Approximate values: calculated results with some random noise added.

For reference, the approximate HSE06 hybrid DFT migration energy along [0 0 1] for boron hopping between interstitial positions in orthorhombic disilicon dinitride oxide (q=+3) is about 1.57 eV.
Approximate HSE06 hybrid DFT puts the charge-state transition level (+3/+1) under the CBM for N_{O} in magnesium oxide at about 5.81 eV.
Within the approximate HSE06 hybrid DFT approximation, the E_bind for neutral pair from neutral constituents (isolated defects minus complex) for the Ge_{Zr}–Al_{Zr} center in monoclinic zirconia (P21/c) takes the value 0.8 eV.
Property: E_bind for neutral pair from neutral constituents (isolated defects minus complex); system: the O_{i}–H_{i} center in ferroelectric orthorhombic hafnium oxide; approximate HSE06 hybrid DFT value: about 2.34 eV.
